Learned estimates of DFT results for possibly hypothetical materials (not simulated directly)

Crystal, Space group, Theory, Zero point energy [meV/atom]
Sr3SeS2, P-3m1, ML-DFT-r2SCAN, 27
rhombohedral Ru₂Fe₃Al₅, "R3m, No. 160", ML-DFT-r2SCAN, 44
monoclinic Au₂CuAsS₄, "Cm, No. 8", ML-DFT-r2SCAN, 34
monoclinic TiCuCaTe₃, "P2₁/m, No. 11", ML-r²SCAN+rVV10, 23
SnHgSbAs, P-4m2, ML-r²SCAN+rVV10, 21
orthorhombic Pd₂Hg₉ScLa₆, "Pnma, No. 62", ML-DFT-r2SCAN, 15
orthorhombic In₂ZnBa₂, "Ibam, No. 72", ML-r²SCAN+rVV10, 16
tetragonal VTaAg₆S₈, "P4̄m2, No. 115", ML-DFT-r2SCAN, 35